Approximate values: calculated results with some random noise added.

Entry for Fe interstitial migration in rutile titanium dioxide (P4_2/mnm, q = +3, unpaired electrons: 3) (remark: The test that the top is a first-order saddle didn't settle; If the spin changes on the way, to 5 unpaired electrons, the barrier in r2SCAN could be as low as 0.20 eV; In HSE06 the form with 5 unpaired electrons is 0.30 eV lower, and its own barrier is 0.24 eV): approximate DFT-r2SCAN E_m (3D, upper bound) = 1.73 eV.
Note on the O-O pair (O_{N}–O_{N}) in wurtzite aluminum nitride (P6_3mc): binding energy of the complex for O_{N}^- + O_{N}^+ ⇌ (O_{N}-O_{N})^0 (positive = bound) with approximate DFT-r2SCAN is 1.22 eV.
Turning to the Al-N pair (Al_{Ge}–N_{O}) in rutile germanium dioxide (remark: Al_Ge–N_O(+4) may not be converged; Al_Ge–N_O(+3) has rearranged away from the named sites), the approximate DFT-r2SCAN transition level ε(3+/4+) measured from the VBM amounts to -0.2 eV.
For C on N's site next to Ge on Si's site in beta-Si3N4 (P63/m) (remark: some electrons of C_N–Ge_Si(-3) may be the host's own), approximate DFT-HSE06 gives the binding energy of the complex for n-type limit, E_F = E_c (positive = bound) as about -1.10 eV.
Approximate r2SCAN+rVV10 with HSE06 band edges puts the valence band offset of Ga2O3 with respect to LaGaO3 for LaGaO3(110) with a rhombohedral Ga2O3(01-12) overlayer at -0.35 eV.
What does approximate PBE0 give for the binding energy of the complex for V_{O}^2+ + V_{O}^2+ ⇌ (V_{O}-V_{O})^4+ (positive = bound) of an oxygen divacancy (V_{O}–V_{O}) in wurtzite zinc oxide (remark: v_O–v_O(+4) may not be converged)? about -1.75 eV.
In approximate DFT-r2SCAN, the impurity segregation energy (interface minus bulk Si0.75Ge0.25) associated with substitutional Be on Ge or Si sites at the Si/Si0.75Ge0.25(001) heterointerface (sheet concentration of 0.83×10¹⁴ atoms/cm²) (remark: the alloy is an ordered stand-in) is about 0.08 eV.
The short answer is that the approximate r2SCAN (VASP, relaxed) change in electron barrier height (ΔΦ_B,n) for Se_Ge at the a-Ti0.50(Si,Ge)0.50/Si0.5Ge0.5 contact (plane 5, site 8, 1 Ge + 3 Si neighbours, wide sample 3) is about -0.47 eV.
We report the approximate DFT-r2SCAN binding energy of the complex for C_{S}^0 + V_{S}^0 ⇌ (C_{S}-V_{S})^0 (positive = bound) for the C-vacancy pair (C_{S}–V_{S}) in 2H-tungsten disulfide (P6_3/mmc) as 1.0 eV.
The predicted valence band offset of MoTeSe with respect to PdS2 for the 2D heterostructure PdS2/MoTeSe (remark: this method failed a lab check: barrier for holes), using approximate r2SCAN+rVV10 with HSE06 band edges, is about 0.57 eV.
Next is the Mg-N pair (Mg_{Si}–N_{O}) in low quartz (silica) (remark: Mg_Si–N_O can rearrange into a lower defect), where approximate PBE0 puts the binding energy of the complex for Mg_{Si}^2- + N_{O}^0 ⇌ (Mg_{Si}-N_{O})^2- (positive = bound) at about 0.1 eV.
Property: valence band offset of MgSiN2 with respect to Gd2Ti2O7; system: Pna21 MgSiN2(010) on Fd-3m Gd2Ti2O7(100) (remark: 4f levels left out); approximate r2SCAN+rVV10 with HSE06 band edges value: about 1.8 eV.
Question: For a-Ti0.50(Si,Ge)0.50/Si0.5Ge0.5 contact sample 11 with interstitial In in the film (site 1, neighbors: 1 Ti, 4 Ge, 2 Si), what is the segregation energy relative to the bulk in approximate r2SCAN (VASP, relaxed)? Answer: -0.7 eV.
